Predictions of a model fitted to DFT (not calculations).

- YRu₃B₂ (space group C2/m): ML-r2SCAN meta-GGA Ranganathan–Ostoja-Starzewski anisotropy index 0.34
- Sc₁₀CdSi₁₄Ge₂ (space group P4/nmm): ML-r2SCAN meta-GGA Ranganathan–Ostoja-Starzewski anisotropy index 0.37
- Zr₆PSe₂ (space group C2/m): ML-r2SCAN meta-GGA Ranganathan–Ostoja-Starzewski anisotropy index 0.87
- V₃Ge (space group P4₂/n): ML-r2SCAN meta-GGA Ranganathan–Ostoja-Starzewski anisotropy index 0.30
- Ag₅Sn₂Ge (space group Im3̄m): ML-r2SCAN meta-GGA Ranganathan–Ostoja-Starzewski anisotropy index 1.77
- Y₂AgAu₃ (space group P4mm): ML-r2SCAN meta-GGA Ranganathan–Ostoja-Starzewski anisotropy index 1.01
- LaZnInGa₂ (space group Imm2): ML-r2SCAN meta-GGA Ranganathan–Ostoja-Starzewski anisotropy index 0.31
- HfSc₃TlSb₅ (space group P4₂/nnm): ML-r2SCAN+rVV10 Ranganathan–Ostoja-Starzewski anisotropy index 1.22
- Y₃Mg₃Mn₃Al₂O₁₃ (space group P2): ML-r2SCAN+U Ranganathan–Ostoja-Starzewski anisotropy index 0.183
- ZnBeSe₂ (space group P4̄m2): ML-r2SCAN+rVV10 Ranganathan–Ostoja-Starzewski anisotropy index 0.58
- ordered BaAl₁.₇₅Ga₀.₂₅Ge₂ (space group P4/mmm): ML-r2SCAN meta-GGA Ranganathan–Ostoja-Starzewski anisotropy index 0.72
- ZnAuPd₂ (space group I4/mmm): ML-r2SCAN meta-GGA Ranganathan–Ostoja-Starzewski anisotropy index 1.77